Estimated by a model fitted to DFT

ML-predicted r²SCAN+rVV10 gives P2₁3 PdGa(110) grown on P-6m2 NbN(10-12) a W_sep of 3.32 J m⁻².
ML-predicted r²SCAN+rVV10 gives Pm-3m ScPd3(100) on Pm-3n Nb3Pt(100) a W_sep of 4.11 J m⁻².
ML-predicted r²SCAN+rVV10 gives Pnma SrRuO₃(100) grown on R-3 MnTiO₃(01-12) (remark: this method failed a lab check: work of separation) a W_sep of 1.58 J m⁻².
ML-predicted r²SCAN+rVV10 gives P-3m1 MgI₂(0001) grown on R-3m RbLuSe₂(0001) a W_sep of 0.21 J m⁻².
ML-predicted r²SCAN+rVV10 gives I4/mcm Nb₅Si₃(101) grown on C2/m TaSb₂(001) a W_sep of 3.94 J m⁻².
ML-predicted r²SCAN+rVV10 gives I4/mcm Ta₂Si(112) grown on Pm-3m Ni₃Si(111) a W_sep of 4.57 J m⁻².
ML-predicted r²SCAN+rVV10 predicts that C2/m TiO(20-1) grown on P6/mmm YSi₂(10-10) has a W_sep of 2.49 J m⁻².
ML-predicted r²SCAN+rVV10 predicts that Re(0001) on Li₂CO₃(001) (remark: this method failed a lab check: a work of adhesion's change between two substrates) has a W_sep of 0.42 J m⁻².
ML-predicted r²SCAN+rVV10 predicts that Pm-3m VIr3(100) on Pm-3m LaZn(111) has a W_sep of 3.9 J m⁻².
ML-predicted r²SCAN+rVV10 predicts that Pm-3m LaPb₃(100) grown on Cmcm Pd₃Te₂(010) has a W_sep of 1.86 J m⁻².
ML-predicted r²SCAN+rVV10 predicts that RuAl(110) on rutile-type TiO₂(100) (remark: this method failed a lab check: a work of adhesion's change between two substrates) has a W_sep of 1.27 J m⁻².
ML-predicted r²SCAN+rVV10 gives P4/nmm Bi₂OS₂(001) grown on P6₃/mmc Al₅C₃N(0001) a W_sep of 0.53 J m⁻².
ML-predicted r²SCAN+rVV10 predicts that Pm-3m YMg(111) grown on Fm-3m NiSi₂(110) has a W_sep of 2.42 J m⁻².
ML-predicted r²SCAN+rVV10 gives I4/mcm Ba₃SiO₅(112) grown on Fm-3m BaF₂(110) a W_sep of 0.77 J m⁻².
ML-predicted r²SCAN+rVV10 predicts that P6/mmm LaCu₂(10-11) grown on P6/mmm YbSi₂(10-11) has a W_sep of 2.01 J m⁻².
ML-predicted r²SCAN+rVV10 gives Pnnm PtGe2(110) on Fm-3m Co(111) a W_sep of 2.79 J m⁻².
ML-predicted r²SCAN+rVV10 gives Fm-3m DyH₂(110) grown on Pm-3m Cu₃Au(100) a W_sep of 2.07 J m⁻².
ML-predicted r²SCAN+rVV10 gives Fm-3m CeO2(110) on I-42d CaGeN2(110) a W_sep of 1.79 J m⁻².
ML-predicted r²SCAN+rVV10 predicts that Pmn2₁ Cu₂CdSiSe₄(010) grown on Pnnm InS(010) has a W_sep of 0.34 J m⁻².
ML-predicted r²SCAN+rVV10 predicts that Pm-3m Ti3InN(111) on Fm-3m K2S(111) (remark: this method failed a lab check: work of separation) has a W_sep of 0.41 J m⁻².
ML-predicted r²SCAN+rVV10 predicts that Pnma NiSi(001) grown on I4/mmm NbGa₃(001) has a W_sep of 2.94 J m⁻².
ML-predicted r²SCAN+rVV10 gives P-6m2 MoP(10-10) grown on Fm-3m SnF₃(100) (remark: this method failed a lab check: work of separation) a W_sep of 0.48 J m⁻².
ML-predicted r²SCAN+rVV10 gives F-43m LiZnN(110) on F-43m CuI(110) a W_sep of 0.89 J m⁻².
ML-predicted r²SCAN+rVV10 gives P6/mmm VB₂(10-11) grown on Pnma ScAlO₃(100) (remark: this method failed a lab check: work of separation) a W_sep of 1.21 J m⁻².